Neural-network predictions for real and hypothetical materials (not simulated directly).

When neutral Vac_{Se} in VHSe2 (space group R3m, #160) (Se-rich conditions) is calculated with ML-r²SCAN, the net moment change is 0.0 μB. We ran ML-r2SCAN+rVV10 on neutral V_{O} in ordered W0.75Mo0.25O2 (space group P-6m2, #187) (O-rich conditions) and found that its net moment change is 0.0 μB. When neutral V_{Fe} in ordered FeGa0.5Al0.5 (space group I4mm, #107) (Fe-rich conditions) is calculated with ML-r²SCAN, the net moment change is 2.7 μB. When neutral V_{Bi} in Ga3BiO3 (space group C2/m, #12) (Bi-rich conditions) is calculated with ML-r²SCAN, the net moment change is 0.1 μB. When a neutral O vacancy in Ta2O5 (space group C2/m) (O-rich) is calculated with ML-r²SCAN, the net moment change is 0.0 μB. When a neutral P vacancy in MgTi2O2(PO4)2 (space group P21/c) (P-rich) is calculated with ML-r2SCAN+U, the net moment change is 1.0 μB. When a neutral Se vacancy in Zn9Co3Se8S4 (space group Fdd2) (Se-rich) is calculated with ML-r2SCAN+rVV10, the net moment change is 0.0 μB. We ran ML-r²SCAN on neutral V_{Mg} in SrMgPd (space group P-62m, #189) (Mg-rich conditions) and found that its net moment change is 0.0 μB. We ran ML-r²SCAN on neutral V_{Ca} in ordered CaAl0.5Ga1.5C2 (space group P2_1/c, #14) (Ca-rich conditions) and found that its net moment change is 0.0 μB. When neutral V_{Zr} in ZrPO4 (space group Cm, #8) (Zr-rich conditions) is calculated with ML-r²SCAN, the net moment change is 2.0 μB. When neutral V_{O} in CrO3 (space group P2_1/m, #11) (O-rich conditions) is calculated with ML-r2SCAN+rVV10, the net moment change is 1.4 μB. When neutral V_{Sc} in Hf2ZrSc7Rh14O12 (space group P1, #1) (Sc-rich conditions) is calculated with ML-r²SCAN, the net moment change is 0.0 μB. When neutral V_{La} in LaAs (space group I4_1md, #109) (La-rich conditions) is calculated with ML-r²SCAN, the net moment change is 0.0 μB. We ran ML-r²SCAN on neutral V_{S} in CuInSc4S8 (space group F-43m, #216) (S-rich conditions) and found that its net moment change is 0.0 μB. We ran ML-r²SCAN on neutral V_{Zn} in HfTiZnN (space group Cmcm, #63) (Zn-rich conditions) and found that its net moment change is 0.0 μB. When neutral V_{Pd} in YPd (space group Cmcm, #63) (Pd-rich conditions) is calculated with ML-r²SCAN, the net moment change is 0.0 μB.